These calculated values have been blurred a little, so none is exact.

At the approximate HSE06 + SOC level, the valence-band edge of InAs0.375P0.625 above that of InAs0.8125P0.1875 for the InAs0.375P0.625/InAs0.8125P0.1875 interface on a (001) GaSb substrate is about -0.10 eV.
In approximate HSE06 + SOC, the valence-band edge of InAs0.75P0.25 above that of InAs0.3125P0.6875 associated with the InAs0.75P0.25/InAs0.3125P0.6875 interface on a (001) In0.75Al0.25As substrate is 0.36 eV.
Modelling In0.25Al0.75Sb/GaSb on GaSb(110) with approximate HSE06 + SOC, one finds that the valence-band edge of In0.25Al0.75Sb above that of GaSb is about -0.10 eV.
Q: What is the approximate HSE06 + SOC valence-band edge of In0.5625Al0.25Ga0.1875As above that of In0.3125Ga0.6875As0.4375Sb0.5625 for the In0.5625Al0.25Ga0.1875As/In0.3125Ga0.6875As0.4375Sb0.5625 interface on a (001) GaSb substrate? A: -0.3 eV.
For Al0.5625Ga0.4375As0.5Sb0.5/In0.125Al0.1875Ga0.6875As0.5625Sb0.4375 on InP(001), we find the approximate HSE06 + SOC valence-band edge of Al0.5625Ga0.4375As0.5Sb0.5 above that of In0.125Al0.1875Ga0.6875As0.5625Sb0.4375 to be -0.2 eV.
